Estimated by a model fitted to DFT

ML-predicted r2SCAN+rVV10 predicts that TiAl(101) on Mo2N(101) (anti-anatase structure) (remark: this method has passed no lab check, and failed one on pairs that react) has a work of separation of 4.2 J/m².

ML-predicted r2SCAN+rVV10 predicts that hexagonal YGa2(10-11)/cubic Ge(110) (remark: this method failed a lab check: work of separation) has a work of separation of 2.1 J/m².